Learned estimates of DFT results (not simulated directly).

With ML-DFT-r2SCAN, we obtain for Au₂Sr₃Zn₃ in Cmcm a reflectivity (450 nm) of 59.0 %.
Calculations on HfLa₂Pt₁₄Si₇ in P4̄2₁m with ML-DFT-r2SCAN yield a reflectivity (450 nm) of 47.4 %.
With ML-DFT-r2SCAN, we obtain for Hf₆Ti₂Zr in P6/mmm a reflectivity (450 nm) of 54.7 %.
With ML-DFT-r2SCAN, we obtain for Ba₃CaPd₈ in P4/mbm a reflectivity (450 nm) of 45.6 %.
With ML-DFT-r2SCAN, we obtain for In2Ga7 in P-31m a reflectivity (450 nm) of 85.4 %.
With ML-DFT-r2SCAN, we obtain for AlBaMgZn₂ in I4mm a reflectivity (450 nm) of 56.8 %.
With ML-DFT-r2SCAN, we obtain for MgY₂ in Cmcm a reflectivity (450 nm) of 55.8 %.
With ML-DFT-r2SCAN, we obtain for Ba₂IrNi₂ in Immm a reflectivity (450 nm) of 49.0 %.